Surrogate-model predictions

Calculations on P6$_3$/mmc Mg(10$\bar{1}$1) on top of Pm$\bar{3}$m VTc(100) with ML-predicted r2SCAN+rVV10 yield an interface separation energy of 3.49 J m⁻².